Estimates, from a fitted model

# ML-estimated isotropic shear modulus [GPa]; ML-estimated thermal conductivity [W/(m K)]; ML-estimated enthalpy of formation [eV/atom]; ML-estimated highest zone-centre phonon frequency [cm⁻¹]; ML-estimated Debye temperature [K]
Mg3Bi1.2Sb0.8 is 14, 1.3, -0.40, 240, 192
RbCN5 (space group P2_1/c) is 9, 1.9, 0.17, 2600, 233
Zn2V4Al2O15 is 42, 2.6, -2.5, 1000, 474
Mg3S (space group I-4) is 23, 34, -0.73, 310, 403
Mn4SiSeCl2O7 is 32, 1.6, -2.0, 900, 390
Cu4Co2Gd2Zr2O13 is 57, 2.2, -2.3, 710, 401
CoSbO4 is 110, 16, -1.5, 800, 571
CoFe2B2 is 110, 21, -0.28, 700, 607
Ti0.1336Al0.9492Si0.0445Ni0.8726 is 80, 18, -0.60, 430, 525